amorphous Fe78Y6Si10B6 (at.%) by ML-DFT-r2SCAN (remark: a learned potential made the glass) => average coordination number 12
TbCuSi (Pnma, No. 62) by ML-DFT-r2SCAN => imaginary part of the dielectric constant at a wavelength of 633 nm 17
InSiSe (R-3m, No. 166), at a temperature of 300 K by ML-r²SCAN+rVV10 => volumetric heat capacity at constant volume 1.4 MJ/(m³ K)
NdY3Cu2Ir2O12 (P1, No. 1) by ML-DFT-r2SCAN (remark: 4f levels left out) => dE_g/dP -3 meV/GPa
Ba2Co2O5 (Pnma, No. 62) by ML-r²SCAN+U => zero-point energy (ZPE) 52 meV/atom
HfGe2 (I4/mmm, No. 139) by ML-DFT-r2SCAN => dip reflectance 54 %
Mn(TeO2)2(AsF6)2 (Fdd2) by ML-DFT-HSE06 => refractive index n 1.52
Ti2ZrCu (P4mm, No. 99) by ML-DFT-r2SCAN => α_s (opaque sample) 37 %